The numbers that follow are not calculations or measurements: all are machine-learned estimates of what the specified method would give. Some random noise has been added.

In the ML-predicted HSE06 description of the complex formed when the O interstitial joins a dopant-vacancy complex of composition In4V in diamond cubic Si (Fd-3m), the interstitial detachment energy (cost of moving the added interstitial far from the cluster, all species neutral) is about 1.12 eV.
Question: For C occupying one Si site at the boundary between Si (001) and a film of a-Zn0.7Zr0.3O1.3 (remark: an idealized interface; a learned potential made the glass), what is the best-site segregation energy (interface minus semiconductor interior) in ML-predicted r2SCAN? Answer: -1.05 eV.
For Ba on Zr's site next to Pd on Zr's site in ZrSiO4 (I41/amd), the ML-predicted HSE06 binding energy (positive if they attract) (between neutral defects) is about 0.93 eV.
Going by ML-predicted r2SCAN, the segregation energy (negative when the best interface site is more stable than a site inside the semiconductor) for substitutional Sb on the Si site at the interface of Si (111) with an overlayer of Os (remark: an idealized interface) should be -0.5 eV.
Result for the vacancy–selenium complex (V_O–Se_O) in ordered Hf0.5Zr0.5O2 (#7, an ordered alloy), ML-predicted HSE06 level, binding energy (positive if they attract) (between neutral defects): about 1.04 eV.
For the complex formed when C at an interstitial site joins a dopant-vacancy complex of composition N4V in Si (remark: all defects neutral), the stepwise interstitial binding energy expected from ML-predicted HSE06 is about 1.57 eV.
The table lists the ML-predicted HSE06 Eb (neutral defects, positive means attraction) for interstitial Li next to interstitial Sc in zinc-blende SiGe (F-43m, an ordered alloy) as 0.76 eV.
As for the sulfur-fluorine pair (S(Si)–F(Ge)) in zinc-blende SiGe (F-43m, alloy in an ordered configuration), the binding energy of the complex (energy cost of separating the pair) for neutral defects with ML-predicted HSE06 comes out at about 2.1 eV.
[ML-predicted HSE06] The binding energy (positive if they attract) (between neutral defects) for Ptᵢ–O(N) in GaN is about 2.01 eV.
The short answer is that the ML-predicted r2SCAN relaxed separation work (lower of the values for leaving the impurity on the film or on the substrate) for the Ag (001)/Ti-ended Ti2SC (0001) interface with 12.6 atoms/nm² of Si (remark: not checked against measurements) is about 1.7 J/m^2.
Result for substitutional Mg located at the SiGe (110)/Li (bcc) boundary (remark: an idealized interface), ML-predicted r2SCAN level, best-site segregation energy (interface minus semiconductor interior): -1.4 eV.
Question: For Be substituting for Hf adjacent to a vacant O site in monoclinic ordered Hf0.5Zr0.5O2 (Pc, No. 7, ordered alloy structure), what is the pair binding energy for neutral pair from neutral constituents (> 0 is attractive) in ML-predicted HSE06? Answer: 5.92 eV.
For Cu on Ge's site next to Hf on Ge's site in diamond-cubic Ge (Fd-3m), the binding energy E_b (neutral pair from neutral constituents, energy released on pairing) expected from ML-predicted HSE06 is 1.2 eV.
The association energy for neutral defects (positive if bound) for substitutional molybdenum on the aluminum site paired with substitutional bismuth on the nitrogen site (Mo_{Al}–Bi_{N}) in 2H-aluminum nitride, according to ML-predicted HSE06, is 1.9 eV.
Checked the ML-predicted r2SCAN bulk-to-interface transfer energy (dopant energy at the best interface site minus that in the semiconductor) for a substitutional S atom at the interface of Zr5Te4 on Si (110) (remark: an idealized interface) and got -3.25 eV.
ML-predicted HSE06 binding energy of the complex for neutral defects (> 0 is attractive) for the silver-iron pair (Ag_i–Fe_Ge) in diamond-cubic Ge: about 1.8 eV.
